Throughout this document, values are a machine-learned model's estimates of what the named functional would produce, not calculations or measurements. Some random noise has been added.

With surrogate DFT-r2SCAN, the bulk-to-interface segregation energy for P on the Si sublattice at the Ti₃Pd₅/Si(110) interface (remark: an idealized interface) is -0.51 eV.
As for Ag(001) deposited over a sheet density of 3.9e14 F atoms per cm² on TiSi₂(111) (C49 structure) (remark: not checked against measurements), the relaxed work of separation (cost per unit area of detaching the film, with the impurity on the more favourable face) with surrogate DFT-r2SCAN comes out at about 0.8 J/m2.
Turning to Pd₅In₃ on Ge(100) with Te on a host lattice site at the interface (remark: an idealized interface), the surrogate DFT-r2SCAN segregation energy per dopant atom amounts to about -2.6 eV.
Within the surrogate DFT-HSE06 approximation, the interstitial detachment energy (cost of moving the added interstitial far from the cluster, all species neutral) for a single Nb interstitial trapped by a dopant-vacancy complex of composition N4V in diamond cubic Si (Fd-3m) takes the value about 0.00 eV.
